# Approximate values from a learned model (not first-principles results)

We ran ML-r2SCAN meta-GGA on Li5NbO5 (lithium niobium oxide) in No. 15 (at 300 kelvin) and found that its median τph (heat carriers) is 4.1 ps.
We ran ML-r2SCAN meta-GGA on As2InLaO8 in No. 4 (at 300 kelvin) and found that its median τph (heat carriers) is 4.1 ps.
When Ba2LuInSe5 (barium lutetium indium selenide) in No. 36 (at 300 kelvin) is calculated with ML-r²SCAN+rVV10, the median τph (heat carriers) is 13 ps.
We ran ML-r2SCAN meta-GGA on BiGaY2S6 (bismuth gallium yttrium sulfide) in No. 11 (at 300 kelvin) and found that its median τph (heat carriers) is 15 ps.
We ran ML-r²SCAN+rVV10 on HoRbS4Si in No. 19 (at 300 kelvin) and found that its median τph (heat carriers) is 8 ps.
We ran ML-r2SCAN meta-GGA on Ho2CaS4 (holmium calcium sulfide) in No. 62 (at 300 kelvin) and found that its median τph (heat carriers) is 16 ps.
When Rb2Be(C2O4)2 in P4bm (at 300 K) is calculated with ML-r2SCAN meta-GGA, the median τph (heat carriers) is 3.5 ps.
We ran ML-r²SCAN+rVV10 on HgZn7Se8 (mercury zinc selenide) in No. 216 (at 300 kelvin) and found that its median τph (heat carriers) is 19 ps.
We ran ML-r2SCAN meta-GGA on O5S5Sc2Sn2Y2 in No. 2 (at 300 kelvin) and found that its median τph (heat carriers) is 6 ps.
We ran ML-r2SCAN meta-GGA on Ca2LaAlO5 (calcium lanthanum aluminum oxide) in No. 46 (at 300 kelvin) and found that its median τph (heat carriers) is 2.8 ps.
When BrF4Li in No. 140 (at 300 kelvin) is calculated with ML-r2SCAN meta-GGA, the median τph (heat carriers) is 4.1 ps.
We ran ML-r2SCAN meta-GGA on Ge2Mg5N10Si3 in No. 44 (at 300 kelvin) and found that its median τph (heat carriers) is 30 ps.
We ran ML-r²SCAN+U on Cu10Mn2O16Si3 in No. 12 (at 300 kelvin) and found that its median τph (heat carriers) is 8 ps.
We ran ML-r²SCAN+rVV10 on Ba2Cd2OP2 in No. 5 (at 300 kelvin) and found that its median τph (heat carriers) is 18 ps.
We ran ML-r2SCAN meta-GGA on F6HgTe in No. 33 (at 300 kelvin) and found that its median τph (heat carriers) is 2.8 ps.
When Li2S2Se2SiZn in No. 42 (at 300 kelvin) is calculated with ML-r2SCAN meta-GGA, the median τph (heat carriers) is 35 ps.
We ran ML-r²SCAN+rVV10 on HfCl4 (hafnium chloride) in No. 61 (at 300 kelvin) and found that its median τph (heat carriers) is 8 ps.
We ran ML-r2SCAN meta-GGA on F2HLi in No. 166 (at 300 kelvin) and found that its median τph (heat carriers) is 1.6 ps.
We ran ML-r2SCAN meta-GGA on CK2O8Si2Sr in No. 182 (at 300 kelvin) and found that its median τph (heat carriers) is 1.1 ps.
When ZnCd7Te8 (zinc cadmium telluride) in No. 216 (at 300 kelvin) is calculated with ML-r²SCAN+rVV10, the median τph (heat carriers) is 72 ps.
We ran ML-r2SCAN meta-GGA on Na3CeNp2S6 (sodium cerium neptunium sulfide) in No. 12 (at 300 kelvin) and found that its median τph (heat carriers) is 13 ps.
When YF3 in Pnma (at 300 K) is calculated with ML-r2SCAN meta-GGA, the median τph (heat carriers) is 4.1 ps.
We ran ML-r2SCAN meta-GGA on BeNiCr2O5 (beryllium nickel chromium oxide) in No. 55 (at 300 kelvin) and found that its median τph (heat carriers) is 25 ps.
We ran ML-r²SCAN+rVV10 on AgSTeY in No. 159 (at 300 kelvin) and found that its median τph (heat carriers) is 4 ps.